Machine-learning estimates, not calculations

| Crystal | Space group | Case | Theory | Result |
|---|---|---|---|---|
| In0.5Ga0.5As, with In and Ga in alternate (001) planes (the real alloy is mostly random) | - | Te_As-Y_In pair | ML-predicted HSE06 | pair binding energy at total charge +1 0.04 eV |
| cubic Y2O3 | Ia-3 | Mg on the Y site beside Ga at an Y site | ML-HSE06 | binding energy for Ga_Y(0) + Mg_Y(+1) → Ga_Y–Mg_Y(+1) 0.81 eV |
| θ-Al2O3 | C2/m | complex of substitutional nitrogen on the oxygen sublattice and tantalum on the aluminum site | surrogate HSE06 | complex binding energy with E_F at the valence band's top -2.11 eV |
| zinc-blende SiGe | - | silver at a silicon site next to substitutional beryllium on the silicon sublattice, an ordered alloy | ML-HSE06 | binding energy (positive if they attract) (Fermi level at the conduction band's bottom) -0.6 eV |
| diamond | - | nearest-neighbor pair of a Fe atom at an interstitial site and Na at a C site | ML-predicted HSE06 | binding energy for Na_C(-3) + Fe_i(+1) → Na_C–Fe_i(-2) 4.93 eV |
| β-Ga2O3 | - | Sc on Ga's site next to Sn on Ga's site | surrogate HSE06 | binding energy (Fermi level at the host's own trapped hole's level) 0 eV |
| α-quartz GeO2 | - | Ag_Ge substitutional defect next to Sn on the Ge sublattice | ML-estimated HSE06 | binding energy (attraction positive) for Ag_Ge(0) + Sn_Ge(0) → Ag_Ge–Sn_Ge(0) 0.33 eV |
| fluorite CeO2 | - | Cl on O's site next to Hf on Ce's site | estimated HSE06 | binding energy (positive if they attract) (Cl_O(+3) + Hf_Ce(0) → Cl_O–Hf_Ce(+3)) 0.64 eV |
| wurtzite GaN | - | vacancy of Ga next to interstitial K | ML-estimated HSE06 | binding energy (positive if they attract) (Fermi level at the valence band's top) 0.58 eV |
| silicon-I | - | defect pair of the vanadium interstitial and substitutional arsenic | ML-predicted hybrid DFT (HSE06) | complex binding energy (isolated defects minus complex) for As_Si^{+1} + vanadium_i^{0} → (As_Si-vanadium_i)^{+1} 0.16 eV |
| 4H-SiC | P63mc | Sc on Si's site next to vanadium (V, which isn't a vacancy) on C's site | ML-estimated hybrid DFT (HSE06) | binding energy for Sc_Si (q = -1) + vanadium_C (q = +1) → (Sc_Si–vanadium_C) (q = 0) (positive means attraction) 1.02 eV |
| bixbyite In2O3 | - | Fe_i defect next to the F_O substitutional defect | ML-estimated HSE06 | binding energy (positive if they attract) (Fermi level at the conduction band's bottom) 0.14 eV |
| wurtzite AlN | - | one Be atom in an interstitial position directly beside Sr substituting for Al | ML-predicted HSE06 | neutral-state association energy 3.22 eV |
| rock-salt MgO | - | B on Mg's site next to Cl on O's site | estimated HSE06 | binding energy with the Fermi level at the conduction band's bottom 2.44 eV |
| Hf0.5Zr0.5O2 in hafnia's polar orthorhombic form, with Hf and Zr in alternate (001) planes | - | Cd on Zr's site next to N on O's site | ML-estimated HSE06 | stabilization energy of the pair in Cd_Zr(0) + N_O(+5) → Cd_Zr–N_O(+5) 2.59 eV |
| tetragonal rutile SnO2 | - | vanadium interstitial defect next to a Cu interstitial defect | ML-predicted hybrid DFT (HSE06) | binding energy (positive if they attract) (Cu_i(+1) + vanadium_i(+3) → Cu_i–vanadium_i(+4)) -0.69 eV |
| wurtzite ZnO | - | substitutional N on the O site and one Cu atom in an interstitial position on neighbouring sites | surrogate HSE06 | fixed-charge binding energy (q = +1) 0.97 eV |
| monoclinic HfO2 | P21/c | K at a site normally held by Hf paired with Sn occupying one Hf site at nearest-neighbour distance | estimated HSE06 | binding energy at E_F = the conduction band's bottom -0.88 eV |
| ZnTe | F-43m | substitutional nickel on the zinc sublattice beside substitutional fluorine on the tellurium sublattice | ML-predicted HSE06 | binding energy when E_F lies at the valence band's top 0.32 eV |
| diamond-cubic Ge | - | defect pair of a vanadium interstitial and a substitutional carbon dopant | ML-predicted HSE06 hybrid DFT | binding energy (positive if they attract) (Fermi level at mid-gap) 0.26 eV |
| InGaZnO4 | P2/m | complex of substitutional B on the Ga sublattice and Ge on the In site, an ordered alloy | estimated HSE06 | binding energy (Fermi level at mid-gap) 0.03 eV |
| h-BN | P63/mmc | Si on B's site next to interstitial C | ML-HSE06 | binding energy with the Fermi level at the valence band's top -1.35 eV |
| 2H-WSe2 | - | H at an interstitial site and Ag substituting for W on neighbouring sites | ML-estimated HSE06 | Fermi-level-dependent binding energy at the valence band's top 0.24 eV |
| zinc-blende InP | - | As occupying one In site as a nearest neighbour of a single As atom replacing In | ML-HSE06 | binding energy when E_F lies at the conduction band's bottom 0.36 eV |
| hafnon, HfSiO4 | - | Ti occupying one Si site and Ni at a site normally held by Hf on neighbouring sites | ML-estimated HSE06 | binding energy of the neutral pair 0.5 eV |
| tetragonal SrTiO3 | I4/mcm | Si_Sr-Cl_i pair | surrogate HSE06 | binding energy evaluated at mid-gap 0.6 eV |
| rutile TiO2 | - | empty Ti lattice site as a nearest neighbour of a single C atom replacing Ti | ML-predicted HSE06 | binding energy (positive if they attract) (Fermi level at the host's own trapped hole's level) 0.96 eV |
| hexagonal La2O3 | P-3m1 | complex of substitutional K on the La site and S substituting for O at nearest-neighbour separation | ML-predicted HSE06 | pair binding energy at total charge -2 0.37 eV |
| zinc-blende BAs | - | Te on the As site beside As on the B site | estimated HSE06 | binding energy of the neutral pair 0.39 eV |
| zinc-blende CdTe | F-43m | Hf replacing a Cd atom beside substitutional Ag on the Cd sublattice | ML-estimated HSE06 | binding energy (positive if they attract) (between neutral defects) 1.9 eV |
| zinc-blende GaAs | - | extra, interstitial Ni atom beside S in place of one As atom | ML-predicted HSE06 | binding energy (Fermi level at the conduction band's bottom) 0.09 eV |
| monoclinic ZrO2 | - | Al at a site normally held by Zr immediately neighbouring Be at a site normally held by Zr | ML-estimated HSE06 | binding energy of the pair in charge state 0 1.41 eV |